formula	theory	remark	gate electrode EWF [eV]
AlSi on amorphous Al2O3 with 4.5 O/nm² between them	ML-r²SCAN	a learned potential made the glass; this method failed a lab check	3.77